formula, symmetry, theory, electron mass (along c) [m_e]
Tb3GaS6, Cmc21, ML-r²SCAN, 1.13
ordered K0.75Na0.5Li0.75SO4, P-1, ML-r²SCAN, 0.58
ordered BaTe0.8Se0.2, Immm, ML-r²SCAN+rVV10, 0.45
RbYZnSe3, Cmcm, ML-r²SCAN+rVV10, 1.11
Sr3Ga2As4, Pnnm, ML-r²SCAN, 0.118
C4H10CaCl2O10, P-1, ML-r²SCAN+rVV10, 4.5
NaHgF3, R3c, ML-r²SCAN, 0.51
RbLaCu2Po2, P4/n, ML-r²SCAN+rVV10, 0.98
ZnGaCrO4, Imma, ML-r²SCAN+U, 0.44
MgBeTe2, I-42d, ML-r²SCAN+rVV10, 0.52
YN, Pmmn, ML-r²SCAN, 0.36
MgCaSn2P4, I-4, ML-r²SCAN+rVV10, 0.272
SrTl2S4, Imma, ML-r²SCAN, 0.180
LiYCeS4, Imma, ML-r²SCAN, 26.1
Sr2Cu3Co8Sb2O22, C2/m, ML-r²SCAN+U, 13.2
BiSbF6, Pmn21, ML-r²SCAN, 1.07
AgCoScF6, P-31c, ML-r²SCAN+U, 0.76
Ag6CuF8, R-3, ML-r²SCAN+U, 0.70
Ba6Cu4As3F13, P21/c, ML-r²SCAN, 3.8
BaP2TeO8, C2/m, ML-r²SCAN, 2.35
BaCaZnBi2, Cmc21, ML-r²SCAN+rVV10, 0.45
MnFeV(PO4)3, R3c, ML-r²SCAN+U, 21.3
FrRb3Au4, R-3m, ML-r²SCAN, 0.275
CsInTe2, I4/mcm, ML-r²SCAN+rVV10, 0.29